{"formula": "La5Ni2Te", "sg": "I4/mcm", "case": "(100) surface", "xc": "ML-r²SCAN+rVV10", "work function [eV]": 2.8}